Learned estimates of DFT results for known or invented materials.

According to ML-r²SCAN, AlBiRu in I4/mmm, No. 139 has a C66 of 73.5 GPa.

At the ML-r²SCAN level, Ag2MgSc8 in C2/m, No. 12 shows an absorptive part of the interband relative permittivity at 5 eV of 4.71.

At the ML-r²SCAN level, Pt11Rb8 in R-3c, No. 167 shows a cohesive energy of the solid of 3.69 eV per atom.

At the ML-r²SCAN level, InLa2Ni in P4/mmm, No. 123 shows an intensity reflection coefficient at 633 nm of 54.5 %.

According to ML-r²SCAN, LaAgAl in C2/m has an absorptive part of the interband relative permittivity at 0.5 eV of 57.

According to ML-r²SCAN, As6Ge2La6MnNi3O6 in P-4m2, No. 115 has a product of resistivity and electron mean free path along the least favourable axis of 500 ×10⁻¹⁶ Ω m².

According to ML-r²SCAN, Al4CoMn3 in P4/mmm, No. 123 has a product of resistivity and mean free path of 16.9 ×10⁻¹⁶ Ω m².

According to ML-r²SCAN, Mg4Mo4O11 in P1, No. 1 has a bulk modulus (K) of 143 GPa.

According to ML-r²SCAN + SOC, C10H4O2Se2 in P2_1/c, No. 14 has a spin-splitting parameter α of the conduction band of 0.0000 eV Å.

According to ML-r²SCAN+U shifted to the HSE06 gap, AsFeO6Sr2 in P2_1/c, No. 14 has an optical birefringence at 589 nm of 0.0144.

At the ML-r²SCAN+rVV10 level, Tl(0001) on top of fluorite-structured CaF2(111) shows an interface distance d_int of 3.00 angstrom.

At the ML-r²SCAN level, Al4IrPd in F-43m, No. 216 shows a C11 of 241 GPa.

At the ML-r²SCAN+rVV10 level, BaCs2S4Sn in Imm2, No. 44 shows a predicted smallest valence-to-conduction band separation at the same k-point of 3.06 eV.

According to ML-r²SCAN, Au2La6Pd16Sn7 in P312, No. 149 has an absorptive part of the interband relative permittivity at 2 eV of 14.0.

According to ML-r²SCAN+rVV10, I4La5RuSb4 in R-3m, No. 166 has a zero-point energy (ZPE) of 18.1 meV per atom.

At the ML-r²SCAN level, AsAu2NZr4 in Pm, No. 6 shows a ρλ along the most favorable axis of 16.5 ×10⁻¹⁶ Ω m².

At the ML-r²SCAN+rVV10 level, C3H7O2V in P-1, No. 2 shows an energy separation ΔE to the next valence band of 0.005 eV.

At the ML-r²SCAN level, CoAs2 in Pnnm shows an interband ε_2 averaged over 800–2500 nm of 5.4.

At the ML-r²SCAN+rVV10 level, HfRh3B in Pm-3m (remark: probably metallic, and in good metals electrons carry most of the heat) shows a κ_L,min of 1.14 W/m·K.

At the ML-HSE06 + SOC level, In0.125Al0.875P0.25Sb0.75/AlAs0.5625Sb0.4375 on GaSb(001) shows a predicted band gap E_g of In0.125Al0.875P0.25Sb0.75 of 1.26 eV.

According to ML-r²SCAN, B3MnGa3Sn2 in P-62m has an ω_p,max of 4.88 eV.

According to ML-r²SCAN, YZr2InSi in Cmmm has a magnetic moment of 0.001 μB/atom.

At the ML-r²SCAN level, Ca2LaO in P1, No. 1 shows a V/N of 30.1 Å³/atom.

At the ML-r²SCAN+U level, MgNiO6Pu in P-3m1, No. 164 shows a Poisson coefficient of 0.301.